LaCu9Se11 (P321, #150)
functional: ML-DFT (PBEsol)
electron-phonon resistivity at 300 K: 88 μΩ cm